ML estimates (not simulated directly).

Task: estimate the ML-r2SCAN result for the (103) face of Cs1 P1 Sr1 (space group #129).
Answer: ionization energy 2.16 eV

Q: What does ML-r2SCAN give for Ag as a dilute alloying solute in Mo?
A: The heat of solution from its element is 1.98 eV.

Q: What does ML-r2SCAN with HSE06's shift give for amorphous Si90Ta10 oxide (remark: a learned potential made the glass; this method failed a lab check)?
A: The predicted Tauc gap is 5.99 eV.

Q: What does ML-r2SCAN+rVV10 give for Pnma PtGe(011) on top of P6<sub>3</sub>/mmc Li<sub>3</sub>As(10-10) (remark: this method failed a lab check)?
A: The work of separation is 1.11 J/m².

Task: estimate the ML-r2SCAN with HSE06's shift result for La<sub>0.34</sub>Bi<sub>0.34</sub>Pb<sub>0.32</sub>O<sub>1.34</sub> glass (remark: a learned potential made the glass; this method failed a lab check).
Answer: predicted Tauc gap 2.92 eV

Task: estimate the ML-r2SCAN result for Ba2 O9 Sr1 Te3 (space group #83).
Answer: hole mass 1.93 m_e

Task: estimate the ML-r2SCAN result for Cl2 F1 Ga1 (space group #71).
Answer: formation energy -1.84 eV per atom

Task: estimate the ML-r2SCAN+rVV10 result for hafnium aluminum magnesium oxynitride glass (Al/(Hf+Al+Mg) = 0.11, Mg/(Hf+Al+Mg) = 0.09, N/(N+O) = 0.65) (remark: a learned potential made the glass).
Answer: density 9.16 g/cm³

Q: What does ML-r2SCAN+rVV10 give for tellurium lanthanum oxynitride glass (La/(Te+La) = 0.32, N/(N+O) = 0.44) (remark: a learned potential made the glass)?
A: The formation energy is -1.33 eV/atom.

Q: What does ML-r2SCAN+rVV10 give for the (10-2) face of La1 P1 Se4 (space group #11) (from the bulk band edges)?
A: The ionization energy is 5.84 eV.

Task: estimate the ML model of the study of a defect (r2SCAN, against HSE06's band edges, with one trapped carrier's self-interaction removed) result for H at an interstitial site in Mg3 O5 Zn2 (space group #12) (remark: further charges may be stable).
Answer: defect's formation energy in mid-gap, under the growth that favours it 1.54 eV

Task: estimate the ML-r2SCAN result for Al8 In3 P12 Sb1 (space group #1).
Answer: electronic permittivity by r2SCAN 9.2